Estimates, from a fitted model

For each compound: ML-estimated lattice constant a [Å]; ML-estimated Debye characteristic temperature [kelvin]; ML-estimated shear modulus [GPa]; ML-estimated volume per atom V₀ [Å³ per atom]
SrZn2V3C8 (space group #227): 9.13 590 95 11.07
Nb0.03P0.97Se (space group #225): 9.76 180 9.6 25.5
YbRh1.86Ni0.14Si2 (space group #139): 4.129 340 69 15.70
Re0.69W0.31B2 (space group #194): 2.964 700 265 9.05
Pr4RuSn (space group #216): 12.40 180 22.5 29.1
CCs (space group I41/acd): 8.57 120 5.9 34.1
Yb2Ni2Mg0.63Ga0.37 (space group #127): 8.20 230 29.6 19.64
La0.9Au0.1Al3Pd2 (space group #191): 5.737 360 58 18.17
Lu0.31Ho0.69VO4 (space group #141): 7.16 410 54 13.15
ZrTe4 (space group #124): 6.72 190 21.2 30.7
PbZnBiI (space group #129): 4.971 110 10.3 31.9
Ta6Pt7 (space group #166): 3.524 270 94 16.21
TaFe2I (space group #225): 5.518 210 33.3 17.31
SmTlNi (space group #189): 7.46 210 31.4 21.0
Ba3HN (space group P63/mmc): 6.93 130 8.2 33.5
Ti0.93Si0.07As (space group #225): 4.934 410 70 17.29